ML-PBEsol predicts that the (105) surface of SPd2As2 (space group I4/mmm) has a γ<sub>surf</sub> of 0.46 J m-2. ML-r2SCAN gives the (101) facet of InLa3OSe5 (space group Pnma, no. 62) (from the bulk band edges) a VBM depth below vacuum of 5.57 eV. ML-r2SCAN+rVV10 predicts that a-B<sub>75</sub>H<sub>20</sub>Zn<sub>3</sub>N<sub>2</sub> (ρ = 2.733 g/cm³) (remark: a learned potential made the glass) has a formation energy E<sub>f</sub> of 0.23 eV/atom. ML-RPBE predicts that the (0001) surface of rhombohedral Ni<sub>3</sub>Se<sub>4</sub> (space group R-3m, No. 166) has an E<sub>ad</sub> of S using RPBE of 1.05 eV. ML-r2SCAN predicts that amorphous Fe35B40Ni25 (remark: a learned potential made the glass) has a formation energy E<sub>f</sub> of -0.06 eV/atom. ML-HSE06 gives HfNbO3N (space group P21) an estimated bandgap energy of 3.72 eV. ML-r2SCAN with hybrid band edges gives a-Zr<sub>0.6</sub>Ga<sub>0.4</sub>O<sub>1.1</sub>N<sub>0.47</sub> in contact with InAs (remark: a learned potential made the glass; this method failed a lab check) a ΔE<sub>c</sub> (Zr<sub>0.6</sub>Ga<sub>0.4</sub>O<sub>1.1</sub>N<sub>0.47</sub> minus InAs) of 2.36 eV. ML-r2SCAN gives the crystalline Nb<sub>3</sub>ZrN<sub>4</sub>–a-ZrO<sub>2</sub> interface (remark: a learned potential made the glass; this method failed a lab check) a metal gate effective work function of 3.58 eV. ML-r2SCAN+rVV10 gives a TiN (001)/PtCoO<sub>2</sub> (01−12) (delafossite type) stack (remark: this method failed a lab check) an interfacial work of separation of 2.16 J m-2. ML-r2SCAN+rVV10 predicts that Sr2SnPt3Au3 (space group Fm-3m) has a formation energy per atom of -0.58 eV/atom. ML-HSE06 + SOC predicts that GaSb/Hg0.375Cd0.625Se on GaSb(001) (remark: this method failed a lab check) has a conduction band step from GaSb to Hg<sub>0.375</sub>Cd<sub>0.625</sub>Se of -0.95 eV. ML-r2SCAN+rVV10 predicts that the Zn (10-10)–single-layer MoSi<sub>2</sub>N<sub>4</sub> interface has a work per unit area to rigidly separate the interface of 0.34 J m-2. ML-HSE06 predicts that FeNb3Se8 (space group Cmc21) has an estimated bandgap energy of 0.00 eV. ML-r2SCAN+U, with HSE06's ε∞ gives Bi17Mo3O34 (space group P1) a total (electronic + ionic) dielectric constant of 30.7. ML-HSE06 gives monoclinic Ni<sub>3</sub>CuO<sub>8</sub> (space group Cc, No. 9) an estimated bandgap energy of 0.79 eV. ML-r2SCAN predicts that tetragonal Ca<sub>8</sub>P<sub>5</sub>Cl (space group I-4, No. 82) has a m<sub>h</sub>* of 0.79 m_e.